Machine-learning estimates, not calculations

Within ML-predicted r2SCAN+rVV10, Ruddlesden-Popper Ba₂ZrS₄ (001)/orthorhombic Si₂CN₄ (100) is found to have a work of separation of 0.71 J m⁻².